Surrogate-model predictions for known or invented materials (not calculations):

With ML-r2SCAN+rVV10 with HSE06 band edges, we obtain for I$_{\mathrm{Te}}$ in HgCd$_2$Te$_2$Se (space group Cmc2$_1$, orthorhombic) (optimal growth conditions for forming the defect) (remark: further charges may be stable) a formation energy ΔE$_f$ with the Fermi level at the center of the bandgap of 0.1 eV.